# Predictions of a model fitted to DFT for real and hypothetical materials (not simulated directly)

CrNi5P8Ru6 in P-6m2 by ML-PBEsol + SOC -> phonon-limited resistivity at 300 K 63 μΩ cm
GaAs in F-43m, Mo_As, under the most favorable growth conditions for the defect by ML-r²SCAN with HSE06 band edges (remark: further charges may be stable) -> formation energy with Fermi level in mid gap 2.91 eV
Sr2Sc4ZnSn4Ir11 in Pmm2 by ML-r²SCAN -> energy of formation -0.66 eV/atom
CdZn3Se4 in Amm2, at 300 K by ML-r²SCAN+rVV10 -> isotopically pure lattice thermal conductivity 7.6 W/(m K)
Cu2CdSnTe2S2 in C2, N_Te by ML-r²SCAN with HSE06 band edges (remark: further charges may be stable) -> transition level above valence band (0/-1) 0.02 eV
TeO2(110) on CuInSe2(101) by ML-r²SCAN+rVV10 with HSE06 band edges -> valence offset (film less substrate) -1.61 eV
Tl(10-10)/single-layer HfSe2 junction by ML-r²SCAN+rVV10 -> unrelaxed work of separation 0.48 J/m²
Cu(111)/La2SiO5(100) by ML-r²SCAN+rVV10 with HSE06 band edges -> electron barrier 2.85 eV
amorphous Al2O3–crystalline Pt3TiN4 interface, with 7 interfacial O atoms per nm² by ML-r²SCAN (remark: a learned potential made the glass) -> unrelaxed work of separation 2.69 J/m²
InxAl1−xP (x = 0.875)/In0.1875Al0.75Ga0.0625As0.6875Sb0.3125 heterojunction, strained to GaAs (001) by ML-HSE06 + SOC (remark: this method failed a lab check) -> electron barrier from the first layer into the second 0.15 eV
(110)-oriented ordered MgTe0.5Se0.5 surface in I-42d, from the bulk band edges by ML-r²SCAN+rVV10 -> ionization energy 6.23 eV
a-Fe-Zn-N (33 at.% Zn and 12 at.% N, balance Fe) by ML-r²SCAN (remark: a learned potential made the glass) -> formation energy 0.08 eV/atom
ZrSn2 in I4/mcm, (110) surface by ML-r²SCAN -> work function 4.28 eV
TiGeO4 in I41/amd by ML-HSE -> electronic permittivity 4.75
CdS0.375Se0.5625Te0.0625/HgxMg1−xS (x = 0.5625) heterojunction, strained to ZnTe (001) by ML-HSE06 + SOC (remark: this method failed a lab check) -> hole barrier from the first layer into the second 0.23 eV
crystalline Sc on amorphous ZrO2 by ML-r²SCAN (remark: a learned potential made the glass; this method failed a lab check) -> effective work function 3.49 eV
K2U3WO12 in P-1 by ML-r²SCAN+U -> mean electron mass 18.7 m_e
TlBi2O4Cl in I-4 by ML-r²SCAN and r²SCAN+rVV10 -> electronic permittivity 5.55
In0.1875Ga0.8125As0.6875Sb0.3125/ZnxCd1−xTe (x = 0.75) heterojunction, strained to InAs0.6875P0.3125 (001) by ML-HSE06 + SOC (remark: this method failed a lab check) -> hole barrier from the first layer into the second 0.36 eV
B2O3NH3 in Ibam by ML-HSE -> electronic permittivity 2.50
YCoB in P4/nmm by ML-r²SCAN -> energy of formation -0.44 eV/atom
Cd2MnTeO6 in P1, at 300 K by ML-r²SCAN+U -> isotopically pure lattice thermal conductivity 4.0 W/(m K)
BaTcH9 in P6_3/mmc by ML-r²SCAN -> hole mass 1.30 m_e
In0.125Al0.0625Ga0.8125As0.125Sb0.875/In0.3125Al0.6875As0.5625Sb0.4375 heterojunction, strained to InP (110) by ML-HSE06 + SOC (remark: this method failed a lab check) -> hole barrier from the first layer into the second 0.65 eV
Rb2NbBr4Cl2 in P1 by ML-r²SCAN+rVV10 -> mean electron mass 2.9 m_e
Mg6PtAu5 in Cmmm by ML-r²SCAN -> plasma frequency 7.81 eV
Zr20Ti3V6Sb15 in Pmma by ML-HSE -> predicted band gap 0.00 eV
a-H-Al-C-N (29 at.% Al, 14 at.% C and 14 at.% N, balance H, mass density 2.369 g cm⁻³) by ML-r²SCAN+rVV10 (remark: a learned potential made the glass) -> formation energy -0.56 eV/atom
Y2AgCuO4 in C2/m by ML-r²SCANh (remark: without LO-TO splitting) -> top optical phonon 677 cm-1
Tl3CrFe2F16 in P-1 by ML-HSE -> electronic permittivity 2.88
a-H-N-Bi (30 at.% N and 17 at.% Bi, balance H, mass density 1.668 g cm⁻³) by ML-r²SCAN+rVV10 (remark: a learned potential made the glass) -> formation energy -0.24 eV/atom
C13H18Cl2O3Sn in P-1 by ML-r²SCAN+rVV10 -> mean electron mass 5.7 m_e